Estimates for ideal, clean interfaces

P6/mmm LaZn5(0001)/F-43m AgI(110) junction | estimated r²SCAN+rVV10 (remark: this method failed a lab check: work of separation) | work of interfacial separation 1.04 J m⁻²
Fm-3m Cu(100)/P-3m1 Sm2O2S(01-11) junction | estimated r²SCAN+rVV10 (remark: this method failed a lab check: work of separation) | work of interfacial separation 1.07 J m⁻²
C2/m TaSb2(20-1)/Fm-3m ScS(100) junction | estimated r²SCAN+rVV10 | work of interfacial separation 1.29 J m⁻²
P4/mmm TiAl(110) on I41/amd ZrSiO4(110) | estimated r²SCAN+rVV10 (remark: this method failed a lab check: work of separation) | work of interfacial separation 1.3 J m⁻²
Pm-3m ScAl3(110)/I4/mmm Bi2O2Se(103) junction | estimated r²SCAN+rVV10 (remark: this method failed a lab check: work of separation) | work of interfacial separation 2.16 J m⁻²
Al(001)/rock salt-type VC(110) | estimated r²SCAN+rVV10 (remark: this method has passed no lab check, and failed one on pairs that react) | work of separation (WoS) 3.65 J m⁻²
P42/mnm Ti2N(111)/Fm-3m ErAs(100) junction | estimated r²SCAN+rVV10 | work of interfacial separation 2.39 J m⁻²
I41/amd YPO4(110)/P-3m1 Ba5Ta4O15(0001) junction | estimated r²SCAN+rVV10 | work of interfacial separation 0.78 J m⁻²